A fitted model's guesses for known or invented materials (not calculations)

ML-r2SCAN meta-GGA run on Ti₃Au electrode on a-Al₂O₃ (remark: a learned potential made the glass) finished: rigid work of separation = 2.87 J m-2
ML-r2SCAN meta-GGA run on PaOsSb (protactinium osmium antimonide) (F4̄3m), (210) surface finished: r2SCAN-calculated fluorine adsorption energy ΔE_F = -2.05 eV
ML-HSE06 hybrid DFT run on Al₂AsP (P4̄m2), Al-site Si (remark: further charges may be stable) finished: (+/0) CTL above the VBM = 1.88 eV
ML-HSE06 hybrid DFT run on Mg₆NbO₈ (magnesium niobium oxide) (Pm) finished: estimated bandgap energy = 1.65 eV
ML-r2SCAN meta-GGA run on KBS₂ (C2/c) finished: bulk modulus B0 = 21.2 GPa
ML-r2SCAN+rVV10 with HSE06 band edges run on cubic ZnS(110) on tetragonal AgGaSe₂(101) finished: valence-band offset (film minus the substrate) = -0.79 eV
ML-r2SCAN meta-GGA run on ZrIr3Si (Cmcm) finished: formation energy per atom = -0.85 eV/atom
ML-r2SCAN meta-GGA run on In₆Hf₃Zr₆N₁₃ (indium hafnium zirconium nitride) (P2/m) finished: modulus of elasticity in shear = 54 GPa
ML-r2SCAN+rVV10 run on amorphous Cu42H20Si10C28 at 2.621 g/cm³ (remark: a learned potential made the glass) finished: Young's modulus (Y) = 183 GPa
an ML model of the study of adsorption in HSE06 (starting from r2SCAN's structures) run on LaYN₂ (lanthanum yttrium nitride) (P4/mmm), (100) surface finished: energy of adsorption of OH from the Heyd–Scuseria–Ernzerhof (HSE06) functional = -0.30 eV
ML-r2SCAN meta-GGA run on YCu₅/InAlP₂(001) interface finished: γ_int = -0.12 J m-2
ML-r2SCAN+rVV10 run on amorphous SiB₀.₁₅₆C₀.₄₆₇N₀.₆ (density 2.743 g/cm³) (remark: a learned potential made the glass) finished: formation energy = -0.37 eV/atom